Learned estimates of DFT results for materials that may not exist:

amorphous Zr63Fe33Ta4 oxynitride with 46% N
functional: ML-r²SCAN with HSE06's shift
remark: a learned potential made the glass; this method failed a lab check
predicted Tauc band gap: 3.00 eV

amorphous Si71Ba29 oxynitride with 36% N
functional: ML-r²SCAN with HSE06's shift
remark: a learned potential made the glass; this method failed a lab check
predicted Tauc band gap: 4.81 eV

a-Si–Al–O–N (24.3 at.% Si, 13.1 at.% Al, 51.3 at.% O and 11.3 at.% N)
functional: ML-r²SCAN with HSE06's shift
remark: a learned potential made the glass; this method failed a lab check
predicted Tauc band gap: 5.85 eV

a-W–Y–O–N (22.8 at.% W, 6.4 at.% Y, 56.7 at.% O and 14.2 at.% N)
functional: ML-r²SCAN with HSE06's shift
remark: a learned potential made the glass; this method failed a lab check
predicted Tauc band gap: 3.55 eV

a-Si22.5Mg9.7Y5.2O62.5
functional: ML-r²SCAN with HSE06's shift
remark: a learned potential made the glass; this method failed a lab check
predicted Tauc band gap: 6.44 eV

a-InAsSbTe (atomic ratio In:As:Sb:Te = 32:25:15:28)
functional: ML-r²SCAN with HSE06's shift
remark: a learned potential made the glass; this method failed a lab check
predicted Tauc band gap: 0.37 eV

amorphous Ge37Se25Si38
functional: ML-r²SCAN with HSE06's shift
remark: a learned potential made the glass; this method failed a lab check
predicted Tauc band gap: 0.95 eV

a-Al26.4B13.6O60
functional: ML-r²SCAN with HSE06's shift
remark: a learned potential made the glass; this method failed a lab check
predicted Tauc band gap: 6.30 eV

a-AsSeS (atomic ratio As:Se:S = 25:33:42)
functional: ML-r²SCAN with HSE06's shift
remark: a learned potential made the glass; this method failed a lab check
predicted Tauc band gap: 1.81 eV

a-Hf13.8La14.2Nb6.6O65.4
functional: ML-r²SCAN with HSE06's shift
remark: a learned potential made the glass; this method failed a lab check
predicted Tauc band gap: 4.67 eV

a-Zr17.2Al12.1B7.3O63.4
functional: ML-r²SCAN with HSE06's shift
remark: a learned potential made the glass; this method failed a lab check
predicted Tauc band gap: 5.35 eV

a-InSbSe (atomic ratio In:Sb:Se = 12:4:84)
functional: ML-r²SCAN with HSE06's shift
remark: a learned potential made the glass; this method failed a lab check
predicted Tauc band gap: 1.24 eV

a-La–Si–B–O–N (24.9 at.% La, 9.6 at.% Si, 5.6 at.% B, 49.7 at.% O and 10.2 at.% N)
functional: ML-r²SCAN with HSE06's shift
remark: a learned potential made the glass; this method failed a lab check
predicted Tauc band gap: 4.31 eV

a-GaSnTe (atomic ratio Ga:Sn:Te = 28:5:67)
functional: ML-r²SCAN with HSE06's shift
remark: a learned potential made the glass; this method failed a lab check
predicted Tauc band gap: 0.68 eV

a-Ti23.4Ba7.5Nb3.2La1.4O64.5
functional: ML-r²SCAN with HSE06's shift
remark: a learned potential made the glass; this method failed a lab check
predicted Tauc band gap: 4.29 eV

amorphous Te86W8Hf6 oxide
functional: ML-r²SCAN with HSE06's shift
remark: a learned potential made the glass; this method failed a lab check
predicted Tauc band gap: 3.56 eV

amorphous Ge4Te78Se18
functional: ML-r²SCAN with HSE06's shift
remark: a learned potential made the glass; this method failed a lab check
predicted Tauc band gap: 0.57 eV

a-Al25.3Mg15.8Si1.7O57.2
functional: ML-r²SCAN with HSE06's shift
remark: a learned potential made the glass; this method failed a lab check
predicted Tauc band gap: 5.07 eV

amorphous Ga66Sr34 oxide
functional: ML-r²SCAN with HSE06's shift
remark: a learned potential made the glass; this method failed a lab check
predicted Tauc band gap: 3.75 eV

a-SbTeS (atomic ratio Sb:Te:S = 28:40:32)
functional: ML-r²SCAN with HSE06's shift
remark: a learned potential made the glass; this method failed a lab check
predicted Tauc band gap: 0.79 eV

amorphous Si45Ti29P15Zr11 oxide
functional: ML-r²SCAN with HSE06's shift
remark: a learned potential made the glass; this method failed a lab check
predicted Tauc band gap: 4.57 eV

a-Zr–Sr–Al–La–O–N (24.5 at.% Zr, 9.6 at.% Sr, 7.4 at.% Al, 2.2 at.% La, 22.5 at.% O and 33.7 at.% N)
functional: ML-r²SCAN with HSE06's shift
remark: a learned potential made the glass; this method failed a lab check
predicted Tauc band gap: 3.03 eV

a-Ta15.7Si8.6Hf6.5O69.3
functional: ML-r²SCAN with HSE06's shift
remark: a learned potential made the glass; this method failed a lab check
predicted Tauc band gap: 4.97 eV

a-SiAsSe (atomic ratio Si:As:Se = 12:63:25)
functional: ML-r²SCAN with HSE06's shift
remark: a learned potential made the glass; this method failed a lab check
predicted Tauc band gap: 1.23 eV

amorphous Mo73Hf27 oxide
functional: ML-r²SCAN with HSE06's shift
remark: a learned potential made the glass; this method failed a lab check
predicted Tauc band gap: 4.02 eV

a-Si18.5La9.1Zr7.3O65.2
functional: ML-r²SCAN with HSE06's shift
remark: a learned potential made the glass; this method failed a lab check
predicted Tauc band gap: 5.88 eV

amorphous Al96Si4 oxynitride with 16% N
functional: ML-r²SCAN with HSE06's shift
remark: a learned potential made the glass; this method failed a lab check
predicted Tauc band gap: 4.98 eV

a-Mg21.5Si19O59.5
functional: ML-r²SCAN with HSE06's shift
remark: a learned potential made the glass; this method failed a lab check
predicted Tauc band gap: 5.76 eV

amorphous Mg60Nb23Fe11Bi6 oxide
functional: ML-r²SCAN with HSE06's shift
remark: a learned potential made the glass; this method failed a lab check
predicted Tauc band gap: 4.19 eV

a-Al13.9Zr10.2Ta9.9O66
functional: ML-r²SCAN with HSE06's shift
remark: a learned potential made the glass; this method failed a lab check
predicted Tauc band gap: 4.97 eV

a-GeTeS (atomic ratio Ge:Te:S = 29:21:50)
functional: ML-r²SCAN with HSE06's shift
remark: a learned potential made the glass; this method failed a lab check
predicted Tauc band gap: 1.33 eV

a-Hf15.1Ti9.6Ta7.4O67.9
functional: ML-r²SCAN with HSE06's shift
remark: a learned potential made the glass; this method failed a lab check
predicted Tauc band gap: 4.34 eV